Surrogate-model predictions

1. film of tetragonal Dy2O2Te (103) on hexagonal CaIn2P2 (10-10): surrogate r²SCAN+rVV10 work of separation W_sep 0.68 J/m^2
2. film of tetragonal Ti2N (110) on half-Heusler HoAuSn (110): surrogate r²SCAN+rVV10 (remark: this method failed a lab check: work of separation) work of separation W_sep 3.07 J/m^2